Surrogate-model predictions for materials that may not exist

At the ML-HSE06 + SOC level, an InAs/InₓAl₁₋ₓSb (x = 0.0625) heterostructure (substrate: InAs(001)) (remark: this method failed a lab check) shows a valence band offset ΔE_v (positive if lower in In₀.₀₆₂₅Al₀.₉₃₇₅Sb) of -0.3 eV.

At the ML model of the study of a defect (r2SCAN+rVV10, against HSE06's band edges) level, a Ge(Se) center in ZnMgSe₂ in Pmn2₁, #31 (remark: further charges may be stable) shows a mid-gap defect formation energy in the most favourable chemical-potential limit of 2.7 eV.